Estimates, from a fitted model

For each compound: ML-estimated Debye temperature [kelvins]; ML-estimated modulus of compression [gigapascals]; ML-estimated melting point [K]; ML-estimated highest optical phonon frequency [cm⁻¹]
Re7W3 (I-43m), 337 362 2900 220
Sr2Ni0.06Zn0.94WO6, 367 148 1900 860
Sr5Sn2Al, 209 29.8 1300 200
Ba0.92Ni4Sb9.3Sn2.7, 254 78 1100 220
Co6Cr6C, 513 227 1500 500
Na0.8H5.2O5, 364 19.1 350 2800
Yb0.6Cr0.4Sb, 204 65 1400 210
EuPt1.8518Ni0.1182As2, 197 107 1500 250
Ca2Ga4Au3, 231 81 1100 210
DyCrC2, 518 180 2400 810
CaCu2Sb2, 234 66 1200 200
CuRh2Te3.7S0.3, 179 85 1200 280
Ho2NbO2, 337 142 2100 470
TbCo6Sn6, 368 130 1400 280
Ca2NbFeO6 (P21/c), 561 167 2100 790
La5Pb3Pt, 158 54 1500 140